Crystal; Space group; Method; Average electron effective mass [m0]
K₃Ba₂NpSe₆; C2/m; ML-r2SCAN+rVV10; 5
Na8CdI5Br3Cl; P-3m1; ML-r2SCAN+rVV10; 0.7
Fr₃NpF₇; Cm; ML-r2SCAN; 25
C₁₅H₁₂FN₅O; P2₁; ML-r2SCAN+rVV10; 7
RbCdPdF6; Imma; ML-r2SCAN; 2.7
olivine-type LiScSiO₄; -; ML-r2SCAN; 4
Ba₆Zr₃O₁₂Cl₂; P3̄m1; ML-r2SCAN; 0.9
Ba₅Zr₂N₆; P1̄; ML-r2SCAN; 0.7
Li13Hf2ReO13; P1; ML-r2SCAN; 11
K₂PdCl₄F₂; C2/m; ML-r2SCAN+rVV10; 1.1
Bi₃SbS₆; R3̄m; ML-r2SCAN+rVV10; 0.25
K₇RbGd₈Se₈S₈; R3m; ML-r2SCAN+rVV10; 0.8
NiZn(CO3)2; R-3; ML-r2SCAN; 6
Cd3SeS2; Fdd2; ML-r2SCAN+rVV10; 0.14
Cd₄AsPI₂; I4̄; ML-r2SCAN+rVV10; 0.13
K12Al2Sn3Au2S16; Cc; ML-r2SCAN+rVV10; 0.7
Sr₃ZnO₄; Cmmm; ML-r2SCAN; 0.4
Zn₂TiCl₈; C2/m; ML-r2SCAN+rVV10; 7
Rb₂TbP₂S₇; C2; ML-r2SCAN+rVV10; 1.1
Ba₂SiS₂O₅; P3̄1m; ML-r2SCAN; 0.9
Sr4Sb3AsO14; C2; ML-r2SCAN; 0.4
Rb₃Zr₂As₄P₅S₂₄; P3₁; ML-r2SCAN+rVV10; 4
C₉H₁₅NO₈; P2₁; ML-r2SCAN+rVV10; 9
Ni₂P₅N₁₅; Pmc2₁; ML-r2SCAN+rVV10; 4
C₁₇H₁₄FClO₂Ti; P1̄; ML-r2SCAN+rVV10; 13
Ag₃₂Pt(SO₄)₈Te₇; I4̄; ML-r2SCAN; 0.8
Li₄Sc₃TmO₈; R3̄m; ML-r2SCAN; 1.0
Sm2UTeO5; C2; ML-r2SCAN; 11
HgSnS3; P21/m; ML-r2SCAN; 0.25
SrMgTi(PO₄)₂; P1̄; ML-r2SCAN+U; 20
Ba₈Ni₇SnF₃₂; P1; ML-r2SCAN+U+rVV10; 24
CsRbGa₂Si₂; P3m1; ML-r2SCAN+rVV10; 0.3